Approximate values from a learned model for real and hypothetical materials.

With ML-r2SCAN, we obtain for orthorhombic Na4CaAlF12 (sodium calcium aluminum fluoride) [Ccce, no. 68] a predicted hydrostatic deformation potential of the gap (dE_g/dlnV) of 0.14 eV.
With ML-r2SCAN, we obtain for monoclinic NaWF7 (sodium tungsten fluoride) [P2_1/m, no. 11] a predicted hydrostatic deformation potential of the gap (dE_g/dlnV) of 0.32 eV.
Calculations on cubic TlAuF6 (thallium gold fluoride) [Fm-3m, no. 225] with ML-r2SCAN+U yield a predicted hydrostatic deformation potential of the gap (dE_g/dlnV) of -1.90 eV.
With ML-r2SCAN, we obtain for cubic potassium calcium fluoride [Pm-3m, no. 221] a predicted hydrostatic deformation potential of the gap (dE_g/dlnV) of -4.54 eV.